Task: estimate the ML-r²SCAN with HSE06 band edges result for the MgY–3C-SiC(110) interface (remark: this method failed a lab check).
Answer: electron barrier 0.62 eV

Task: estimate the ML model of a learned potential result for amorphous Si50Sr44Ta6 oxynitride with 14% N.
Answer: density 3.87 g/cm³

Task: estimate the ML-r²SCAN result for Pd and Se on each other's sites in PdSe (P63/mmc) (charge: 0).
Answer: energy to exchange two nearby atoms 2.62 eV

Task: estimate the ML model of a learned potential result for amorphous Si0.57Ta0.39Y0.04O1.86N0.21.
Answer: density 4.37 g/cm³

Task: estimate the ML-r²SCAN+rVV10 result for amorphous La71P29 oxide (remark: a learned potential made the glass).
Answer: density 5.45 g/cm³

Task: estimate the ML-HSE result for Sr4MgBeAs2N2 (No. 11).
Answer: electronic permittivity 6.50

Q: What does ML-r²SCAN+rVV10 and HSE06 give for GaCdCl4·4H2O (P-1)?
A: The electronic permittivity is 2.70.

Q: What does ML-r²SCAN give for the (100) surface of InNbReO6 (Cmmm)?
A: The ionization energy is 5.29 eV.